Machine-learning estimates, not calculations

Li3NbO4(100)/NdOCl(001) stack
functional: surrogate r2SCAN+rVV10
work of separation: 0.3 J/m²

Nb3Se4(10-10)/Cu2SnTe3(010) stack
functional: surrogate r2SCAN+rVV10
work of separation: 0.9 J/m²

Fm-3m Co2MnGe(100) on Fm-3m MgO(100)
functional: surrogate r2SCAN+rVV10
remark: this method failed a lab check: work of separation
work of separation: 2 J/m²

Zn(0001)/NbIr(110) stack
functional: surrogate r2SCAN+rVV10
work of separation: 3.3 J/m²

Mn5Ge3(10-10)/Zr3Al3C5(0001) stack
functional: surrogate r2SCAN+rVV10
work of separation: 2.2 J/m²

PtSn(10-10)/NiAl(110) stack
functional: surrogate r2SCAN+rVV10
work of separation: 2.3 J/m²

Os(0001)/SrVO3(110) interface
functional: surrogate r2SCAN+rVV10
remark: this method has passed no lab check, and failed one on pairs that react
work of separation: 1.4 J/m²

Ta3Al2C(110)/β-W(110) stack
functional: surrogate r2SCAN+rVV10
work of separation: 5.6 J/m²